MoCuO3 [No. 11], (100)-oriented surface; ML-r²SCAN; E_ad of O using r²SCAN 1.47 eV
GaAgY [No. 62], (210)-oriented surface; an ML model of the study of adsorption in HSE06 (starting from r²SCAN+rVV10's structures); hybrid-DFT (HSE06) adsorption energy for *O -1.76 eV
Ru7Ni12Tb2 [No. 174], (10-10)-oriented surface; ML-RPBE; hydrogen adsorption energy calculated with the RPBE functional -0.70 eV
K4MgP2 [R-3m], (11-20) surface; an ML model of the study of adsorption in HSE06 (starting from r²SCAN's structures); hybrid-DFT (HSE06) adsorption energy for *Cl -1.93 eV
GaV8 [No. 139], (001)-oriented surface; ML-RPBE; hydrogen adsorption energy calculated with the RPBE functional -0.72 eV
BiPbPd [No. 216], (100)-oriented surface; an ML model of the study of adsorption in HSE06+D4 (starting from r²SCAN's structures); CO adsorption energy (HSE06+D4) -0.63 eV
ruthenium diboride (RuB2) [No. 38], (100)-oriented surface; ML-RPBE; hydrogen adsorption energy calculated with the RPBE functional -0.40 eV
Cu3Ga [No. 59], (021)-oriented surface; ML-r²SCAN; energy of adsorption of H2O (r²SCAN meta-GGA) -0.32 eV
Lu3Cu6Zr17Sc2Si25S4 [No. 38], (001)-oriented surface; an ML model of the study of adsorption in HSE06 (starting from r²SCAN's structures); hybrid-DFT (HSE06) adsorption energy for *H 0.12 eV
Sc2Mg3Ag [Pmm2], (010) surface; an ML model of the study of adsorption in HSE06+D4 (starting from r²SCAN's structures); energy change on hydrogen adsorption using the HSE06 hybrid functional with Grimme's D4 dispersion -1.01 eV
ScNb2Si6 [Cmcm], (010) surface; ML-r²SCAN; E_ad of H using r²SCAN -0.18 eV
CaIn6Cu2Ge6 [R-3m], (02-21) surface; an ML model of the study of adsorption in HSE06 (starting from r²SCAN's structures); hybrid-DFT (HSE06) adsorption energy for *O -0.03 eV